amorphous Sc0.54Si0.46O0.98N0.5 | ML-DFT-HSE06 (remark: a learned potential made the glass) | predicted Eg including tail states 4.11 eV
Zr2Ag on InAlP2(110) | ML-DFT-r2SCAN | interfacial energy -1.05 J m-2
KCe2O2Se in P-3m1, (01-12) surface | ML-DFT-r2SCAN | WF 2.05 eV
Zn4YGaO7 in Cm | ML-DFT-r2SCAN | direction-averaged coefficient of linear thermal expansion (CLTE) at room temperature 4.2 ppm/°C
Ba2ScAsO6 in Fm-3m, (110) surface | ML-DFT-r2SCAN | ionization potential 5.94 eV
ScIr2 on ZnS(001) | ML-DFT-r2SCAN | interfacial energy 0.03 J m-2
a-HfO2 covered by PtNb | ML-DFT-r2SCAN (remark: a learned potential made the glass; this method failed a lab check) | effective workfunction Φ_eff 4.05 eV
TaFe2 in P63/mmc, (10-12) surface | ML-DFT-r2SCAN | surface energy γ 2.97 J m-2